Rough figures, taken from calculations and perturbed at random

* monoclinic ordered Hf₀.₅Zr₀.₅O₂ (Pc), F-Al pair (FO–AlZr), an ordered alloy: approximate hybrid DFT (HSE06) transition level ε(+/0) measured down from the CBM 5.2 eV